Calculated results with some random noise added

compound & case & functional & energy released by the reaction Ga_In(0) + v_O(+2) → Ga_In–v_O(+2) [eV] \\
\hline
bixbyite In2O3 & nearest-neighbour pair of a vacant O site and the Ga-on-In substitution & approximate HSE06 & 0.64 \\